Estimates, from a fitted model

For each compound: ML-estimated cell parameter a [Å]; ML-estimated atomic volume [Å³ per atom]; ML-estimated melting temperature T_m [K]; ML-estimated thermal conductivity [W m⁻¹ K⁻¹]
Au4Cd6K (P-6m2) is 9.95, 21.2, 920, 35.6
BaCuZnAs2 (P-3m1) is 4.207, 22.1, 1400, 2.16
Si4PtAl (F-43m) is 7.15, 16.15, 1300, 21.4
Mg2Hf (P6/mmm) is 6.283, 22.0, 1300, 23.0
Rb3Tm2Cu4O13 (Pn-3) is 7.78, 14.34, 1200, 2.22
F3AsH3 (Pm-3n) is 8.43, 11.94, 220, 1.31
Sr2MnAgO4.84F1.16 (P4/mmm) is 4.667, 13.54, 1200, 1.31
Co1.66Mn0.34Zn11 (I-43m) is 10.32, 14.05, 970, 24.0
Ca0.6Mn1.4C2O6 (R-3) is 5.927, 10.93, 1200, 2.89
Cs3ScF6 (I4/mmm) is 8.21, 22.1, 1100, 0.89
Ta3In (Pm-3n) is 5.396, 18.53, 2200, 11.3
Zn0.77Cd0.23S (F-43m) is 5.448, 20.9, 1700, 6.4
CsPF6 (Pa-3) is 8.60, 17.13, 460, 1.18
MgNi (P4/mmm) is 2.939, 14.39, 1300, 125
Rb2BaCr2O8 (R-3m) is 5.898, 16.66, 1300, 1.55
Pr8Ge3Sb5 (I4/mmm) is 5.309, 29.6, 2000, 7.0
AsF2 (Fm-3m) is 8.38, 16.48, 400, 1.73
NbTlGe3O9 (P-6c2) is 6.77, 15.36, 1400, 1.80
Na2Ti3Br8 (R3m) is 7.87, 26.8, 910, 1.00
Er2Ta2Co (P6_3/mmc) is 7.01, 20.7, 1500, 6.1
PrPt2B2Ge (I4/mmm) is 4.063, 14.87, 1900, 10.3
Ba0.99Tm0.05Pr0.015F2.01 (Fm-3m) is 7.38, 19.86, 1600, 3.69
Sr0.08K0.92 (Im-3m) is 8.32, 73.3, 370, 53
Na25Ce3O18 (P-3) is 6.73, 14.28, 1300, 3.26
Li3YP2O8 (P-3m1) is 7.01, 11.14, 1400, 2.53
Cs4Eu4H5N2 (P-421c) is 5.604, 25.8, 800, 1.46
BaAl2Pd3 (P6/mmm) is 5.877, 19.21, 1600, 25.0
YMgSb (P-62m) is 5.841, 25.4, 1800, 10.0
Sr2CrO3F (P4/nmm) is 3.860, 13.65, 2000, 2.60
SrTi2OsO6 (Fm-3m) is 5.797, 11.20, 1900, 2.99
MgCoScSnO6 (R3) is 5.239, 10.58, 2100, 4.97
Lu2Au5F21 (P4_12_12) is 7.36, 15.04, 640, 1.16